Surrogate-model predictions

hexagonal YSi₂ (10-10)/LaS (100) interface / surrogate r²SCAN+rVV10 / work per unit area to separate the interface into two free surfaces 1.53 J/m²
Al (111)–Pb-terminated tetragonal perovskite-type PbTiO₃ (100) interface / surrogate r²SCAN+rVV10 (remark: this method failed a lab check: a work of adhesion's change between two substrates) / reversible work per unit area to separate the interface into two free surfaces 0.72 J/m²
4H SiC (0001)B/rhombohedral MoS₂ (0001) interface / surrogate r²SCAN+rVV10 / work per unit area to separate the interface into two free surfaces 0.64 J/m²
Al (111)/RbAgO (101) interface / surrogate r²SCAN+rVV10 (remark: this method failed a lab check: work of separation) / work per unit area to separate the interface into two free surfaces 0.39 J/m²
CaZn₂As₂ (0001)/InN (0001)B interface / surrogate r²SCAN+rVV10 / work per unit area to separate the interface into two free surfaces 2 J/m²
I4/mcm Mo5Ge3(100) on P63/mmc Zr(10-10) / surrogate r²SCAN+rVV10 / work per unit area to separate the interface into two free surfaces 3.62 J/m²
TaB (010)/PdGe (101) interface / surrogate r²SCAN+rVV10 / work per unit area to separate the interface into two free surfaces 4.04 J/m²
Pt₃Si (10-1)/Mo (100) interface / surrogate r²SCAN+rVV10 / work per unit area to separate the interface into two free surfaces 4.78 J/m²
Fm-3m Al(111) on Pnma PtGe(011) / surrogate r²SCAN+rVV10 / work per unit area to separate the interface into two free surfaces 1.92 J/m²
F-43m GaAs(110) on Cmc21 Bi2GeO5(100) / surrogate r²SCAN+rVV10 / work per unit area to separate the interface into two free surfaces 1.13 J/m²
TaN (10-10) (P-6m2)/FePt (001) interface / surrogate r²SCAN+rVV10 / work per unit area to separate the interface into two free surfaces 3.39 J/m²
Mo₂C (111)/AlGaN₂ (110) [wurtzite (10-10)] interface / surrogate r²SCAN+rVV10 (remark: this method failed a lab check: work of separation) / work per unit area to separate the interface into two free surfaces 2.67 J/m²